Formula & Symmetry & Functional & Energy offset of the next same-spin conduction band [eV] \\
\hline
Si26H22Cu3Br8O10 & P-1 & ML-r2SCAN+rVV10 & 0.2 \\
Cs18KPuCl21 & P1 & ML-r2SCAN+rVV10 & 0.2 \\
CuCrTiO4 & P4_122 & ML-r2SCAN+U & 0.0 \\
Ni2Ca3Si(AsO4)6 & P1 & ML-r2SCAN+U & 0.5 \\
Rb3EuI6 & R3 & ML-r2SCAN+rVV10 & 3.7 \\
Ba2LaOsO6 & P2_1/c & ML-r²SCAN & 0.4 \\
ZnMn2(PO4)2F2 & P1 & ML-r2SCAN+U & 0.4 \\
MnCaF4 & I41md & ML-r2SCAN+U & 1.4 \\